Read every value below as a machine-learned estimate of what the stated method would give, not as a calculation or measurement. Some random noise has been added.

The ML-r2SCAN result for the dopant segregation energy (best interface site relative to the semiconductor interior, negative if the interface is preferred) of YPt2 on Si(001) with Cl at an interstitial site at the interface (remark: an idealized interface) is -2.35 eV.
The ML-r2SCAN+rVV10 functional places the relaxed interfacial work of separation for a film of Tl(0001) on scheelite-type BaWO4(001) with a sheet density of 4.8e14 Cl atoms per cm² at the interface (remark: this method failed a lab check: a work of adhesion's change between two substrates) at 0.5 J/m².
For reference, the ML-r2SCAN+rVV10 relaxed film-substrate work of separation for La(111)/B-ended aluminium diboride-type ZrB2(0001) with 0.86 ML of Cl between film and substrate (remark: this method has passed no lab check, and failed one on pairs that react) is 3.6 J/m².
In the ML-r2SCAN description of an overlayer of Pd(111) on MoB(112) (α-MoB structure) with Mg at an areal density of 9.5 nm^-2 at the buried interface (remark: not checked against measurements), the work of separation is about 2.3 J/m2.
The ML-HSE06 functional places the defect-defect binding energy for InGaAs2 (P-4m2) with Ni on the In sublattice sitting right next to interstitial Na (remark: all defects neutral) at 0.5 eV.
With ML-r2SCAN, the interfacial dopant segregation energy for N at an interstitial site located at the Si(001)/Ni boundary (remark: an idealized interface) is -1.4 eV.
At the ML-HSE06 level, the complex binding energy (sum of the two neutral formation energies minus that of the neutral pair) for the first-neighbour pair formed by As occupying one Zn site and the Na_i defect in ZnTe (F-43m) is 0.7 eV.
As for interstitial Co at the boundary between Si(110) and a film of Yb (remark: an idealized interface), the dopant segregation energy with ML-r2SCAN comes out at -1.7 eV.
For the bulk-to-interface segregation energy for the amorphous SnO2/Si(001) interface with N at a site normally held by Si (remark: an idealized interface; a learned potential made the glass), the ML-r2SCAN value is about -1.9 eV.
As for rock salt-type VN(110) covered first with an amount of Ti equivalent to 0.82 ML and then with Cu(001) (remark: not checked against measurements), the film-substrate work of separation (including relaxation, with the impurity remaining on the surface where it is more stable) with ML-r2SCAN comes out at about 3.18 J/m2.
